amorphous Al0.5Ga0.5O0.91N0.39 on Si
functional: ML-r2SCAN with hybrid band edges
remark: a learned potential made the glass; this method failed a lab check
electron injection barrier: 0.18 eV

BiGaO<sub>3</sub>/KTaO<sub>3</sub> interface, (001) orientation, at the in-plane lattice constant of LaAlO<sub>3</sub>
functional: an ML model of a dielectric-dependent hybrid + spin-orbit coupling
remark: this method failed a lab check
conduction band lineup (KTaO<sub>3</sub> measured from BiGaO<sub>3</sub>): -0.64 eV